Estimated by a model fitted to DFT

β-Ga2O3, nearest-neighbor pair of a Zn_Ga substitution and Mn substituting for Ga by ML-predicted HSE06 (remark: shallow levels aren't counted) => transition level above valence band (0/-1) 2.14 eV
m-HfO2, boron replacing a hafnium atom paired with magnesium replacing a hafnium atom by ML-predicted HSE06 (remark: shallow levels aren't counted) => transition level above valence band (+1/0) 0.77 eV
GaP (space group F-43m), interstitial W [0], zinc-blende by estimated r2SCAN => migration barrier 1.35 eV
wurtzite AlN (space group P63mc), single Sn atom replacing Al adjacent to Mo at a site normally held by Al by ML-HSE06 => fixed-charge binding energy for Mo_Al(+3) + Sn_Al(+1) → Mo_Al–Sn_Al(+4) -1.71 eV
Ge (space group Fd-3m), Ga migration by the interstitial mechanism, diamond-cubic, charge -1 by ML-predicted HSE06 => migration barrier 0.78 eV
CuAu-type InGaAs2, vanadium in an interstitial position adjacent to Ni in an interstitial position, ordered mixed crystal by ML-DFT-HSE06 => binding energy (positive if they attract) (Ni_i(0) + vanadium_i(+1) → Ni_i–vanadium_i(+1)) 0.35 eV
SiC (space group P63mc), interstitial In atoms carrying total charge +1, 4H by ML-predicted r2SCAN => hopping barrier for long-range diffusion 2.13 eV
In2O3 (space group Ia-3), Te_O-V_O pair in charge state +2, bixbyite by ML-HSE06 => migration barrier 2.61 eV